- Ag₄In₃AsSe₈ (space group No. 5): ML-HSE06 hybrid DFT estimated band gap 0.87 eV
- Th₆Sc₄MgC₁₁ (space group No. 71): ML-HSE06 hybrid DFT estimated band gap 0.00 eV
- KBaHfWO5N (space group Imm2): ML-HSE06 hybrid DFT estimated band gap 3.07 eV
- Ta₇PbO₁₉ (space group No. 5): ML-HSE06 hybrid DFT estimated band gap 1.94 eV
- CuPu₂Ba₂FrSbO₁₂ (space group No. 2): ML-HSE06 hybrid DFT estimated band gap 2.45 eV
- Ge4TeS3 (space group Pmn21): ML-HSE06 with spin-orbit coupling estimated band gap 0.92 eV
- ScSiTe3 (space group P21/m): ML-HSE06 hybrid DFT estimated band gap 0.00 eV
- SnRbCs₃O₄ (space group No. 25): ML-GW (G0W0 from r²SCAN) estimated band gap 4.85 eV
- AlBS₃ (space group No. 163): ML-HSE06 hybrid DFT estimated band gap 2.94 eV
- Mo₃Cu₁₂V₂Se₂₀ (space group No. 4): ML-G0W0 with spin-orbit coupling estimated band gap 1.24 eV
- PaLiGeS₄ (space group No. 74): ML-HSE06 hybrid DFT estimated band gap 1.75 eV
- Pt₄Sr₂SbAs₃ (space group No. 115): ML-HSE06 hybrid DFT estimated band gap 0.00 eV
- Ca₂NBr (space group No. 166): ML-HSE06 hybrid DFT estimated band gap 3.42 eV
- C₁₄H₁₃ClO₄ (space group No. 8): ML-HSE06 hybrid DFT estimated band gap 4.05 eV
- MgHgAs8 (space group P21): ML-HSE06 hybrid DFT estimated band gap 1.05 eV
- Y₂NaO₃ (space group No. 65): ML-HSE06 hybrid DFT estimated band gap 0.00 eV
- MgCuLa₂Se₅ (space group No. 36): ML-HSE06 hybrid DFT estimated band gap 0.00 eV
- TaBa₃Sb₃O (space group No. 62): ML-HSE06 hybrid DFT estimated band gap 1.29 eV
- Bi₂Au₃Sb₂ (space group No. 12): ML-HSE06 hybrid DFT estimated band gap 0.00 eV
- Hf2TiNb2SiO13 (space group P21/c): ML-HSE06 hybrid DFT estimated band gap 4.40 eV
- Fe₁₁InSr₈O₂₄Se₂ (space group No. 81): ML-HSE06 hybrid DFT estimated band gap 2.66 eV
- Ba2YNbO6 (space group R-3): ML-HSE06 hybrid DFT estimated band gap 4.56 eV
- Mn₄MgS₅ (space group No. 139): ML-HSE06 with spin-orbit coupling estimated band gap 2.71 eV
- Ga₂TeSe₄ (space group No. 87): ML-HSE06+D3 estimated band gap 2.18 eV